A fitted model's guesses for materials that may not exist (not calculations):

With ML-r2SCAN, we obtain for a ZrVSi/Si (111) Schottky junction, with interfacial Ge an interface energy of 0.70 J/m².
With ML-r²SCAN with HSE06 band edges, we obtain for substitutional F on the O site (F_O) in SiO2 [Pbcn] (in the growth regime where the defect forms most readily) (remark: further charges may be stable) a formation energy with Fermi level in mid gap of 0.91 eV.
Calculations on CoSiNiAs4S5 [Cc] with ML-r2SCAN yield a shear modulus of 26.1 GPa.
With ML-r2SCAN, we obtain for amorphous Si79Ta21 oxynitride with 14% N (remark: a learned potential made the glass) a formation energy of -2.59 eV/atom.
Calculations on Cr (110) on top of Ta-terminated Ta2B (001) (CuAl2 type) with ML-r²SCAN+rVV10 (remark: this method failed a lab check) yield a work of separation of 4.64 J/m².
With ML-r2SCAN, we obtain for the crystalline TaAgN2/a-HfO2 interface (remark: a learned potential made the glass) a unrelaxed work of separation of 1.83 J/m².
With ML-r²SCANh, we obtain for NiCaO2 [R-3m] an estimated band gap of 4.34 eV.
Calculations on HfScGeBiSe6S [Pmn21] with ML-r2SCAN yield a formation energy of -1.06 eV/atom.
With ML-r2SCAN, we obtain for Sr2Cs2S3 [R-3m] an electronic permittivity of 3.72.
With ML-HSE06, we obtain for Sn5Pr4Si4O22 [P-1] (remark: 4f levels left out) an estimated band gap of 3.58 eV.
Calculations on amorphous Se0.4Ga0.26Sb0.26Zn0.08 with ML-r2SCAN (remark: a learned potential made the glass) yield a static dielectric constant of 19.6.
Calculations on FeBe7MgAc7Si7H10 [P4mm] with ML-r2SCAN yield a plasma energy in r2SCAN of 1.42 eV.